Estimates for ideal, clean interfaces

| Crystal | Theory | Remark | Work of separation [J/m²] |
|---|---|---|---|
| RbAu(110) (Pm$\bar{3}$m) deposited on CaZrO$_3$(100) (Pnma) | ML-estimated r2SCAN+rVV10 | - | 0.9 |
| Pt$_2$Si$_3$(0001) (P6$_3$/mmc) deposited on TaAs(001) (I4$_1$md) | ML-estimated r2SCAN+rVV10 | - | 4 |
| LaPO$_4$(010)–Ag(001) interface | ML-estimated r2SCAN+rVV10 | this method failed a lab check: a work of adhesion's change between two substrates | 0.5 |
| Co$_2$MnSn(111) (Fm$\bar{3}$m) deposited on MgCu$_2$(111) (Fd$\bar{3}$m) | ML-estimated r2SCAN+rVV10 | - | 3.4 |
| BN(0001) (P6$_3$/mmc) deposited on RbIO$_3$(11$\bar{2}$0) (R3m) | ML-estimated r2SCAN+rVV10 | - | 0.3 |
| Nb$_2$B$_3$(010) (Cmcm) deposited on OsAl$_2$(001) (I4/mmm) | ML-estimated r2SCAN+rVV10 | this method failed a lab check: work of separation | 4.8 |
| Pnma NdGaO3(001) on I4/m Ga2Te5(101) | ML-estimated r2SCAN+rVV10 | - | 1 |
| Zr$_2$Si(001) (I4/mcm) deposited on NdTe(100) (Fm$\bar{3}$m) | ML-estimated r2SCAN+rVV10 | - | 2 |